Estimates from a network trained on simulations for possibly hypothetical materials (not calculations)

## CdZn3Te4 [P-43m]
ML-r2SCAN, averaged at 300 K, over all directions results
average effective mass of holes: 0.54 mₑ